These calculated values have been blurred a little, so none is exact.

Density functional theory with approximate r²SCAN+rVV10 with HSE06 band edges puts the p-type barrier height for Pmmn TaNi3(010) on R-3m RbTbSe2(10-14) (remark: this method failed a lab check: a barrier's change between two metals on one substrate; 4f levels left out) at 2.4 eV.
Evaluating the p-type barrier height for CuGa2 on Ga2AsSb(110) (remark: this method failed its lab check) with approximate r²SCAN with HSE06 band edges gives about 0.41 eV.
The approximate r²SCAN with HSE06 band edges result for the p-type barrier height of Mg2Cu on c-BN(001) (remark: this method failed its lab check) is about 3.25 eV.
Based on approximate r²SCAN+rVV10 with HSE06 band edges, the p-type barrier height for cubic ScPt(110)/zircon-type ZrSiO$_{4}$(110) (remark: this method failed a lab check: a barrier's change between two metals on one substrate) is estimated at about 4.7 eV.
Going by approximate r²SCAN with HSE06 band edges, the p-type barrier height for CaSi on diamond(110) (remark: this method failed its lab check) should be 1.1 eV.
Based on approximate r²SCAN+rVV10 with HSE06 band edges, the p-type barrier height for tetragonal NbP(101)/zircon-type ZrSiO$_{4}$(100) (remark: this method failed a lab check: a barrier's change between two metals on one substrate) is estimated at 5.44 eV.
The short answer is that the approximate r²SCAN with HSE06 band edges p-type barrier height for a TiNi$_{2}$Ga/c-BN(001) Schottky junction (remark: this method failed its lab check) is about 3.20 eV.
According to approximate r²SCAN with HSE06 band edges, the p-type barrier height for CuAl2 on AlN(000-1) (remark: this method failed its lab check) equals about 3.54 eV.
For monolayer Bi2Te3 on NiTe2 (remark: this method failed a lab check: a barrier's change between two contacts, against spectra), approximate r²SCAN+rVV10 with HSE06 band edges gives the p-type barrier height as about 1.0 eV.
Based on approximate r²SCAN+rVV10 with HSE06 band edges, the p-type barrier height for I4/mmm TiAl3(101) on F-43m InSb(110) (remark: this method failed a lab check: a barrier's change between two metals on one substrate) is estimated at about 0.27 eV.
